Predictions of a model fitted to DFT for known or invented materials.

compound & symmetry & system & method & remark & result \\
\hline
Be$_{4}$GeN$_{4}$ & P4$_{2}$/nmc, #137 & - & ML-r2SCAN & - & static dielectric constant 11 \\
Ca$_{4}$GeTe$_{2}$ (100) & I$\bar{4}$2d, #122 & - & ML-r2SCAN & - & surface energy 0.6 J/m2 \\
Si$_{26.8}$Y$_{12.6}$O$_{36.3}$N$_{24.2}$ glass & - & - & ML-r2SCAN & a learned potential made the glass & estimated gap with tail states 3.5 eV \\
Ga(SO$_{4}$)F (10$\bar{1}$) & C2/c, #15 & from the bulk band edges & ML-HSE06 & - & ionization potential 10.5 eV \\
Hf$_{21.1}$P$_{7.2}$Sc$_{4.6}$O$_{67.1}$ glass & - & - & ML-r2SCAN with HSE06's shift & a learned potential made the glass; this method failed a lab check & estimated Tauc gap 5.8 eV \\
BaCaSi & Pnma, #62 & evaluated at temperature T = 300 K & ML-r2SCAN & - & isotopically pure lattice thermal conductivity 1.9 W/(m K) \\
amorphous Ge61Ta39 oxide & - & - & ML-r2SCAN+rVV10 & a learned potential made the glass & formation energy -2.3 eV/atom \\
Gd3YV4O16 & C222 & (601) surface & ML-r2SCAN+U & - & ionization potential 7.4 eV \\
K0.5Ag0.5Ta0.75Nb0.25O3/YScO3 on PbZr0.75Sn0.25O3(001) & - & - & an ML model of a dielectric-dependent hybrid + spin-orbit coupling & this method failed a lab check & hole barrier from the first layer into the second 0.3 eV \\
Ir-doped Mo at 400 K & - & - & ML-r2SCAN & - & free energy of segregation to grain boundaries -1.3 eV \\
MgSeO4 & Pnma & Cu on Mg's site & ML-HSE06 & further charges may be stable & transition level above valence band (+1/0) 0.5 eV \\
P6$_{3}$/mmc Ru (0001)/P6$_{3}$/mmc MnBi (10$\bar{1}$0) & - & - & ML-r2SCAN+rVV10 & this method failed a lab check & work of separation 2.5 J/m² \\
Ca$_{2}$CrNi$_{4}$N$_{6}$O$_{24}$ & Pna2$_{1}$, #33 & - & ML-r2SCAN+U & - & formation energy -1.2 eV/atom \\
La$_{12}$Al$_{9.8}$Hf$_{9}$Zr$_{6.8}$O$_{58.7}$N$_{3.7}$ glass & - & - & ML-r2SCAN+rVV10 & a learned potential made the glass & density 6.3 g/cm³ \\
In$_{4}$Sn$_{3}$O$_{12}$ & P$\bar{1}$, #2 & magnesium substitutional on indium & an ML model of the study of a defect (r2SCAN, against HSE06's band edges) & further charges may be stable & defect's formation energy in mid-gap, under the growth that favours it 1.5 eV \\
Pm-3m LaPb3(100) on Pmn21 WTe2(001) & - & - & ML-r2SCAN+rVV10 & this method failed a lab check & work of separation 0.8 J/m² \\
barium-arsenic-selenium glass (21 at.% Ba, 12 at.% As and 67 at.% Se) & - & - & ML-r2SCAN+rVV10 & a learned potential made the glass & formation energy -0.7 eV/atom \\
Pd2PtSi & Pnma & (001) surface & ML-r2SCAN & - & work function 4.8 eV \\
Ca$_{5}$Ga$_{2}$Si & I4/mcm, #140 & - & ML-r2SCAN & - & plasma frequency 2.2 eV \\
stack with a mixed oxide of scandium (75%) and lithium (25%) between amorphous SiO$_{2}$ and amorphous HfO$_{2}$ & - & - & ML-r2SCAN & a learned potential made the glass; this method failed a lab check; the HfO2 is largely crystalline & threshold shift -0.41 V \\
CuHf4C3 & R-3m & - & ML-r2SCAN & - & plasma frequency 3.2 eV \\
Sn$_{14.8}$Mg$_{14.1}$Hf$_{9.1}$O$_{62}$ glass & - & - & ML-r2SCAN+rVV10 & a learned potential made the glass & Young's modulus 135 GPa \\
Immm Nb$_{3}$B$_{4}$ (001)/R$\bar{3}$m MgCN$_{2}$ (01$\bar{1}$2) interface & - & - & ML-r2SCAN+rVV10 with HSE06 band edges & this method failed a lab check & electron barrier 1.5 eV \\
Mg$_{22.1}$Nb$_{16}$O$_{62}$ glass & - & - & ML-r2SCAN+rVV10 & a learned potential made the glass & Young's modulus 105 GPa \\
R$\bar{3}$ BiI$_{3}$ (0001)/P6$_{3}$/mmc GaS (0001) & - & - & ML-r2SCAN+rVV10 & this method failed a lab check & work of separation 0.2 J/m² \\
In$_{25.93}$Ga$_{9.82}$Si$_{2.75}$Hf$_{0.79}$O$_{60.71}$ glass & - & - & ML-r2SCAN+rVV10 & a learned potential made the glass & formation energy -2.0 eV/atom \\
Ac$_{3}$BaPt$_{8}$ & R3m, #160 & neutral barium vacancy, Ba-rich chemical potentials & ML-r2SCAN & - & formation energy 2.0 eV \\
Si$_{15}$Hf$_{14.7}$B$_{4.4}$O$_{65.9}$ glass & - & - & ML-r2SCAN & a learned potential made the glass & static dielectric constant 8 \\
BaLaAlTiO$_{6}$ (110) & F$\bar{4}$3m, #216 & - & ML-r2SCAN & - & ionization potential 6.2 eV \\
non-crystalline iron-silicon-boron (65 at.% Fe, 6 at.% Si and 29 at.% B) & - & - & ML-r2SCAN & a learned potential made the glass & formation energy 0.0 eV/atom \\
Ag(111) on KBr(001) (rock salt structure) & - & - & ML-r2SCAN+rVV10 & this method failed a lab check & work of separation 0.4 J/m² \\
(Ge$_{0.77}$Ti$_{0.13}$Hf$_{0.06}$Te$_{0.04}$)O$_{2}$ glass & - & - & ML-r2SCAN & a learned potential made the glass & static dielectric constant 8 \\